Estimated by a model fitted to DFT

| crystal | functional | W_sep [J m-2] |
|---|---|---|
| monoclinic AlNbO4(110)/cubic InAs(110) | estimated r2SCAN+rVV10 | 0.56 |
| Pm-3m SrTiO3(110) on Pnma GdScO3(100) | estimated r2SCAN+rVV10 | 2.97 |